Machine-learning estimates, not calculations

tantalum arsenide (001) on a tin monoxide (001) substrate
functional: ML-r2SCAN+rVV10
remark: this method failed a lab check: work of separation
ideal work of separation (W_sep): 1.89 J m-2

platinum(100) on a Hf3Ge(100) substrate
functional: ML-r2SCAN+rVV10
ideal work of separation (W_sep): 5.96 J m-2

MgPSe3(0001) on a hexagonal boron nitride (0001) substrate
functional: ML-r2SCAN+rVV10
ideal work of separation (W_sep): 0.27 J m-2

chromium tetraboride (001) on a tantalum diboride (0001) substrate
functional: ML-r2SCAN+rVV10
ideal work of separation (W_sep): 5.37 J m-2

Cmcm ZrSi2(010) on Cmcm CaAg(111)
functional: ML-r2SCAN+rVV10
ideal work of separation (W_sep): 2.14 J m-2

niobium diarsenide (001) on a copper(I) bromide (110) substrate
functional: ML-r2SCAN+rVV10
remark: this method failed a lab check: work of separation
ideal work of separation (W_sep): 1.39 J m-2

lead(111) coating on Ti-terminated titanium aluminum carbide 312 (0001)
functional: ML-r2SCAN+rVV10
remark: this method has passed no lab check, and failed one on pairs that react
separation work: 2.69 J m-2

scandium diboride (0001) on an Y6WO12(11-20) substrate
functional: ML-r2SCAN+rVV10
remark: this method failed a lab check: work of separation
ideal work of separation (W_sep): 1.59 J m-2